Estimated by a model fitted to DFT

1. ZrO2 (P42/nmc), mobile interstitial W with charge +2, tetragonal: surrogate r2SCAN kinetic barrier to long-range diffusion 2.23 eV
2. GaAs, interstitial Zr in the +4 charge state, zinc-blende: ML-predicted r2SCAN hopping barrier for long-range diffusion 2.16 eV
3. TiSi2, Ru_Si + V_Si complex, C54: estimated r2SCAN hopping barrier for long-range diffusion 1.68 eV
4. β-Ga2O3, nearest-neighbor pair of lanthanum at a gallium site and arsenic at a gallium site: surrogate HSE06 binding energy (positive if they attract) (As_Ga(0) + La_Ga(0) → As_Ga–La_Ga(0)) 0.25 eV
5. α-Al2O3, substitutional La on the Al sublattice next to S replacing an O atom: ML-predicted HSE06 binding energy (positive if they attract) (between neutral defects) 0.35 eV
6. SiC, +1 state of the Co_Si–V_Si complex, 4H: ML-estimated r2SCAN migration barrier 4.53 eV
7. 2H-AlN, interstitial Al atom directly beside As on the N sublattice: ML-HSE06 association energy for As_N(0) + Al_i(-1) → As_N–Al_i(-1) 0.78 eV
8. zinc-blende InP, B_In-F_P complex: estimated HSE06 binding energy of the complex formed via B_In(0) + F_P(0) → B_In–F_P(0) 0.7 eV